Crystal  Theory  Predicted band gap Eg of In0.0625Ga0.9375Sb [eV]
Ga0.9375In0.0625Sb/MgTe0.625Se0.375 heterojunction, (001) orientation, at the in-plane lattice constant of GaSb  ML-HSE06 + spin-orbit coupling  0.505